Learned estimates of DFT results for possibly hypothetical materials (not simulated directly):

Cs3Te3Y [C2/m, #12] by ML-r2SCAN shifted to the HSE06 gap => predicted absorption threshold measured from the band-gap energy 0.224 eV
Nb4O5(100) (P42/nmc) on top of Li2Se(111) (Fm-3m) by ML-r2SCAN+rVV10 => interfacial dipole 1.76 eV
Al2B2MgO7 [R-3c, #167] by ML-r2SCAN meta-GGA => vibrational contribution to the free energy at 100 K 105.0 meV per atom
GaLa2P3Rh4 [P-4m2, #115] by ML-r2SCAN meta-GGA => interband contribution to ε2 at 1 eV 28.1